Estimated by a model fitted to DFT

- F-43m BN(111)A/P-3m1 CaCd2As2(0001) interface: surrogate r²SCAN+rVV10 work of separation 1.12 J/m²
- Fm-3m Ag(111) on P-1 Mg2V2O7(001): surrogate r²SCAN+rVV10 (remark: this method failed a lab check: work of separation) work of separation 0.59 J/m²
- P4/nmm Bi2OS2(001)/P63mc GaN(11-20) interface: surrogate r²SCAN+rVV10 work of separation 0.61 J/m²
- Zr(0001) on NiGe(210) (MnP structure): surrogate r²SCAN+rVV10 (remark: this method has passed no lab check, and failed one on pairs that react) work of separation 3.43 J/m²
- Cmcm NiB(111)/I41/amd Sn(110) interface: surrogate r²SCAN+rVV10 work of separation 1.79 J/m²
- P63/mmc Hf2S(10-12)/C2/c ZnSiO3(110) interface: surrogate r²SCAN+rVV10 (remark: this method failed a lab check: work of separation) work of separation 2.32 J/m²
- P213 FeSi(100) on Fm-3m PbTe(110): surrogate r²SCAN+rVV10 work of separation 1.56 J/m²
- Pm-3m NbO(110)/P-62m SrP(10-10) interface: surrogate r²SCAN+rVV10 (remark: this method failed a lab check: work of separation) work of separation 1.6 J/m²
- P-4m2 AlGaAs2(112) [zincblende (110)]/Imma NiFe2O4(100) [spinel (110)] interface: surrogate r²SCAN+rVV10 work of separation 1.71 J/m²
- Ag(001)/HfSi(210): surrogate r²SCAN+rVV10 (remark: this method has passed no lab check, and failed one on pairs that react) work of separation 2.22 J/m²
- Fd-3m NdPt2(100)/P63/mmc MoS2(0001) interface: surrogate r²SCAN+rVV10 (remark: this method failed a lab check: work of separation) work of separation 1.2 J/m²
- Pbcn W2C(101)/Pm-3n Nb3Pt(111) interface: surrogate r²SCAN+rVV10 work of separation 5.47 J/m²